Estimated by a model fitted to DFT

1. tetragonal Ta2Ni(110) on top of α-Li2O(111): ML-predicted r2SCAN+rVV10 (remark: this method failed a lab check: work of separation) work of separation (WoS) 1.61 J/m^2
2. cubic VH2(110) on top of tetragonal CoPt(001): ML-predicted r2SCAN+rVV10 work of separation (WoS) 4.01 J/m^2
3. Pm-3m Ni3Si(111) on P63/mmc Ta3AlC2(0001): ML-predicted r2SCAN+rVV10 work of separation (WoS) 5.13 J/m^2
4. cubic FeCo(110) on top of rhombohedral KErS2(0001): ML-predicted r2SCAN+rVV10 (remark: this method failed a lab check: work of separation) work of separation (WoS) 0.42 J/m^2
5. body-centered cubic K(110) on top of orthorhombic ScAlO3(001): ML-predicted r2SCAN+rVV10 (remark: this method failed a lab check: work of separation) work of separation (WoS) 0.74 J/m^2
6. tetragonal TaP(103) on top of thortveitite-type In2Si2O7(110): ML-predicted r2SCAN+rVV10 (remark: this method failed a lab check: work of separation) work of separation (WoS) 1.34 J/m^2
7. P42/m PdS(001) on Fm-3m NaI(100): ML-predicted r2SCAN+rVV10 work of separation (WoS) 0.41 J/m^2
8. cubic Fe(110) on top of tetragonal Ba2CaWO6(001): ML-predicted r2SCAN+rVV10 (remark: this method failed a lab check: work of separation) work of separation (WoS) 1.29 J/m^2
9. Pm-3m FeRh(110) on Im-3m W(110): ML-predicted r2SCAN+rVV10 work of separation (WoS) 4.76 J/m^2
10. orthorhombic ScGe(111) on top of hexagonal Tc(10-11): ML-predicted r2SCAN+rVV10 work of separation (WoS) 4.16 J/m^2
11. L12 ThRh3(100) on top of defect chalcopyrite ZnIn2Se4(100): ML-predicted r2SCAN+rVV10 (remark: this method failed a lab check: work of separation) work of separation (WoS) 2.6 J/m^2
12. tetragonal CuInSe2(101) on top of antifluorite Na2Te(110): ML-predicted r2SCAN+rVV10 work of separation (WoS) 0.55 J/m^2
13. tetragonal FePt(001) on top of hexagonal ZnO(11-20): ML-predicted r2SCAN+rVV10 (remark: this method failed a lab check: work of separation) work of separation (WoS) 1.94 J/m^2
14. hexagonal Tm(0001) on top of trigonal Sc2C(0001): ML-predicted r2SCAN+rVV10 work of separation (WoS) 2.44 J/m^2
15. monoclinic MoO2(010) on top of cubic ScAl3(100): ML-predicted r2SCAN+rVV10 work of separation (WoS) 2.57 J/m^2
16. Pm-3m PaIr3(110) on P21/c HfO2(10-1): ML-predicted r2SCAN+rVV10 (remark: this method failed a lab check: work of separation) work of separation (WoS) 1.9 J/m^2
17. cubic Ti2C(110) on top of cubic BAs(110): ML-predicted r2SCAN+rVV10 (remark: this method failed a lab check: work of separation) work of separation (WoS) 3.16 J/m^2
18. C2/m Pt3Si(110) on Pm-3m MgAu(111): ML-predicted r2SCAN+rVV10 work of separation (WoS) 2.6 J/m^2
19. film of Ga(010) on PbWO4(001) (scheelite type): ML-predicted r2SCAN+rVV10 (remark: this method failed a lab check: a work of adhesion's change between two substrates) interfacial cleavage energy 0.5 J/m^2
20. rhombohedral Sb(0001) on top of cubic TiW(100) [bcc (100)]: ML-predicted r2SCAN+rVV10 work of separation (WoS) 2.39 J/m^2
21. MgCu2-type ZrW2(110) on top of rhombohedral Ca2PI(0001): ML-predicted r2SCAN+rVV10 (remark: this method failed a lab check: work of separation) work of separation (WoS) 0.75 J/m^2
22. I41md NbP(103) on Im-3m Li(110): ML-predicted r2SCAN+rVV10 work of separation (WoS) 2.32 J/m^2
23. P4/mmm FePd(101) on Pnma NiGe(101): ML-predicted r2SCAN+rVV10 work of separation (WoS) 3.1 J/m^2
24. film of Sc(0001) on ZrSi(111) (FeB type): ML-predicted r2SCAN+rVV10 (remark: this method has passed no lab check, and failed one on pairs that react) interfacial cleavage energy 3.03 J/m^2